ML-HSE06 hybrid DFT gives AgAlS2 (silver aluminum sulfide) [I-42d, tetragonal] an electronic dielectric constant of 5.05.
ML-PBEsol + SOC predicts that intermetallic YbBi [P4/mmm, tetragonal] has a bulk resistivity at room temperature of 26.1 micro-ohm cm.
ML-r²SCAN+rVV10 predicts that the (131) surface of GaAgPb6Au5 [Cmcm] has an E_surf of 0.68 J m-2.
ML-r2SCAN meta-GGA gives Zn3SeO6 [R-3] a rigidity modulus of 57 GPa.